Predictions of a model fitted to DFT (not first-principles results).

According to ML-r²SCAN, monoclinic Y₅Zn₈Ni₂Pd₈Ru₃ [C2/m, #12] has a ħω_p of 2.80 eV. At the ML-r²SCAN+rVV10 with HSE06 band edges level, a Sc₂C(0001)/ZnTe(100) stack (remark: this method failed a lab check) shows an Ec − EF at the interface of 0.92 eV. At the ML-r²SCAN with HSE06 band edges level, the Rh₂P/AlGaN₂(0001̄) metal-semiconductor junction (remark: this method failed a lab check) shows an Ec − EF at the interface of 2.27 eV. According to ML-r²SCAN+rVV10, cubic Ca₃SmCu₅P₇ [Im3̄m, #229] has a bulk modulus B0 of 95 GPa.